Approximate values from a learned model for known or invented materials

Formula & Method & Electron injection barrier [eV] \\
\hline
film of CuPd (110) on CaMoO$_{4}$ (001) (scheelite structure) & ML-r2SCAN+rVV10 with HSE06 band edges & 0.84 \\